Note: every value here is a machine-learned estimate of the named method's result; none was calculated or measured. Some random noise has been added.

The estimated r²SCAN number for the work of separation (relaxed, with the impurity staying on whichever surface gives the lower energy) of the Mo(110)/Co-terminated CoSi(111) (FeSi structure) junction incorporating 1.1e15 atoms/cm² of Cr (remark: not checked against measurements) is 4.2 J m-2.
The entry for the Cu(111)/B-terminated TaB2(0001) (aluminium diboride structure) boundary decorated with B at 6.7 atoms per nm² (remark: this method has passed no lab check, and failed one on pairs that react) records the estimated r²SCAN+rVV10 work of adhesion (energy per area to part the interface into relaxed surfaces, leaving the impurity where the energy is lower) as about 2.5 J m-2.
Using estimated HSE06, we find that the interstitial trapping energy for vanadium at an interstitial site held at a monovacancy with two Zn substituted in its first shell in diamond cubic Si (remark: all defects neutral) is about 2.7 eV.
The estimated HSE06 number for the E_b (neutral pair from neutral constituents, positive if bound) of Cr on Ge's site next to Zr on Ge's site in diamond-cubic Ge (Fd-3m) is 1.4 eV.
Estimated interfacial segregation energy for the Al-on-Si substitution where Ta0.8Zr0.2O2.4 meets SiGe3(001) (remark: an idealized interface; a learned potential made the glass) (estimated r²SCAN): -1.0 eV.
As for Pt on Ge's site next to Ta on Ge's site in zinc-blende SiGe (F-43m, an ordered alloy), the Eb (neutral defects, isolated defects minus complex) with estimated HSE06 comes out at about 1.96 eV.
For the Co_i defect sitting between the Sb film and the SiGe(100) surface (remark: an idealized interface), the bulk-to-interface transfer energy (dopant energy at the best interface site minus that in the semiconductor) expected from estimated r²SCAN is -1.38 eV.
Turning to a film of Sn(100) on MoN(0001) (δ-MoN structure) with Cl at 3/4 monolayer coverage at the interface (remark: this method has passed no lab check, and failed one on pairs that react), the estimated r²SCAN+rVV10 interfacial work of separation amounts to 1.13 J m-2.
For one Sb atom in place of a host Si atom at the interface of Ga on SiGe(100) (remark: an idealized interface), the dopant segregation energy (best interface site relative to the semiconductor interior, negative if the interface is preferred) at the estimated r²SCAN level of theory is about -1.17 eV.
Applied to Au on Si's site next to Ga on Si's site in zinc-blende SiGe (F-43m, an ordered alloy), estimated HSE06 gives the binding energy E$_b$ for neutral defects (isolated defects minus complex) as 0.5 eV.
In estimated r²SCAN, the work of separation (relaxed, with the impurity staying on whichever surface gives the lower energy) associated with an interface holding C at 2/3 monolayer coverage between Cu(001) and SiO2(101) (α-cristobalite structure) (remark: not checked against measurements) is 0.1 J m-2.
In estimated HSE06, the pairing energy (isolated neutral defects minus neutral pair, positive if bound) associated with an adsorbed Al atom paired with the Zr adatom at nearest-neighbour distance in MoTe2 monolayer is 2.4 eV.
Q: What is the estimated HSE06 E_bind for neutral defects (energy cost of separating the pair) for As on Zr's site next to Mo on Si's site in ZrSiO4 (I41/amd)? A: about 6.3 eV.
Estimated HSE06 puts the capture energy (drop in energy on adding one neutral interstitial to the neutral cluster) for interstitial Au bound to a dopant-vacancy complex of composition Zn4V in Ge at 4.10 eV.
Density functional theory with estimated HSE06 puts the binding energy for neutral defects (energy cost of separating the pair) for interstitial F next to interstitial Zr in wurtzite ZnO (P63mc) at about 3.90 eV.
